Surrogate-model predictions

crystal & theory & remark & work of separation [J/m²] \\
\hline
Ti(0001)/Fe$_{2}$O$_{3}$(0001) interface & surrogate r²SCAN+rVV10 & this method failed a lab check: work of separation & 3.84 \\
Li(110)/TiB$_{2}$(10$\bar{1}$2) interface & surrogate r²SCAN+rVV10 & - & 2.79 \\
NbO(100)/RuSe$_{2}$(100) interface & surrogate r²SCAN+rVV10 & this method failed a lab check: work of separation & 2.66 \\
Cu$_{3}$Ge(100)/Pt$_{2}$B(10$\bar{1}$0) interface & surrogate r²SCAN+rVV10 & - & 2.58 \\
HfTe$_{3}$(001)/RbCl(110) interface & surrogate r²SCAN+rVV10 & this method failed a lab check: work of separation & 0.24 \\
ZrH$_{2}$(101)/Cu$_{6}$Sn$_{5}$(001) interface & surrogate r²SCAN+rVV10 & - & 1.77 \\
NbPd$_{3}$(101)/Mg$_{2}$Si(111) interface & surrogate r²SCAN+rVV10 & this method failed a lab check: work of separation & 2.67 \\
P-3m1 BaMg2Bi2(0001) on R-3c CaCO3(10-14) & surrogate r²SCAN+rVV10 & - & 0.96 \\
TiSi(110)/Ni$_{3}$P(110) interface & surrogate r²SCAN+rVV10 & - & 2.87 \\
MoP(10$\bar{1}$0)/TiSe(10$\bar{1}$0) interface & surrogate r²SCAN+rVV10 & - & 1.17 \\
Ru$_{5}$Si$_{3}$(010)/ZrSi(111) interface & surrogate r²SCAN+rVV10 & - & 3.76 \\
CsICl$_{2}$(11$\bar{2}$0)/GaAs(110) interface & surrogate r²SCAN+rVV10 & - & 0.24 \\
NbRu(101)/BaPd(010) interface & surrogate r²SCAN+rVV10 & - & 1.95 \\
ZrIr$_{3}$(111)/Pd$_{2}$Si(11$\bar{2}$1) interface & surrogate r²SCAN+rVV10 & - & 4.15 \\
Gd$_{2}$BiO$_{2}$(101)/TlBiTe$_{2}$(0001) interface & surrogate r²SCAN+rVV10 & this method failed a lab check: work of separation & 0.45 \\
RbF(100)/CaF$_{2}$(111) interface & surrogate r²SCAN+rVV10 & - & 0.26 \\
P63/mmc Be(0001) on R-3m LiRhO2(0001) & surrogate r²SCAN+rVV10 & this method failed a lab check: work of separation & 0.78 \\
Ti$_{8}$Se$_{3}$(20$\bar{1}$)/ThIr$_{5}$(10$\bar{1}$0) interface & surrogate r²SCAN+rVV10 & - & 5.69 \\
NiSb$_{2}$(010)/Ta$_{3}$S$_{2}$(010) interface & surrogate r²SCAN+rVV10 & - & 0.41 \\
NiAs(10$\bar{1}$0)/Nb$_{3}$Si$_{2}$(100) interface & surrogate r²SCAN+rVV10 & - & 2.96 \\
Al(001) on Ti-ended PbTiO3(100) (tetragonal perovskite structure) & surrogate r²SCAN+rVV10 & this method failed a lab check: a work of adhesion's change between two substrates & 1.26 \\
TiAl(001)/GdSb(100) interface & surrogate r²SCAN+rVV10 & - & 2.9 \\
Cu(111) on ZrSi2(001) (C49 structure) & surrogate r²SCAN+rVV10 & this method has passed no lab check, and failed one on pairs that react & 2.8 \\
Ni$_{3}$Sn$_{4}$(100)/LaBO$_{3}$(100) interface & surrogate r²SCAN+rVV10 & this method failed a lab check: work of separation & 1.26 \\